These calculated values have been blurred a little, so none is exact.

Q: What is the approximate HSE06 binding energy (neutral defects, energy cost of separating the pair) for the Ca<sub>Y</sub>–V<sub>Y</sub> center in cubic yttrium oxide (#206) (remark: the host may rearrange around Ca_Y–v_Y(0))? A: 1.1 eV.
Within the approximate HSE06 approximation, the binding energy (neutral defects, energy cost of separating the pair) for the B<sub>Si</sub>–F<sub>i</sub> center in 4H-silicon carbide (#186) (remark: B_Si–F_i can rearrange into a lower defect) takes the value 3.62 eV.
[approximate HSE06] The binding energy (neutral defects, energy cost of separating the pair) for the Sc<sub>Mg</sub>–Ti<sub>Mg</sub> center in MgO (magnesium oxide) is about 0.7 eV.
Within approximate HSE06, the binding energy (neutral defects, energy cost of separating the pair) for the H<sub>i</sub>–H<sub>i</sub> center in anatase (titanium dioxide) comes to about 0.39 eV.
For the B<sub>Ge</sub>–Sn<sub>Ge</sub> center in Ge (germanium), the binding energy (neutral defects, energy cost of separating the pair) expected from approximate HSE06 is about 0.60 eV.
Checked the approximate HSE06 binding energy (neutral defects, energy cost of separating the pair) for the N<sub>O</sub>–Na<sub>Zn</sub> center in ZnO (zinc oxide) (remark: a level of Na_Zn may be missing) and got 0.98 eV.
With the approximate HSE06 functional, the binding energy (neutral defects, energy cost of separating the pair) for the Ag<sub>Zn</sub>–Cl<sub>O</sub> center in ZnO (zinc oxide) works out to 2.24 eV.
Here the binding energy (neutral defects, energy cost of separating the pair) for the Hf<sub>Zr</sub>–O<sub>i</sub> center in baddeleyite (zirconia) is given by approximate HSE06 as about -0.52 eV.
The entry for the Zn<sub>Cu</sub>–V<sub>O</sub> center in Cu<sub>2</sub>O (cuprous oxide) (#224) records the approximate HSE06 binding energy (neutral defects, energy cost of separating the pair) as about 0.28 eV.
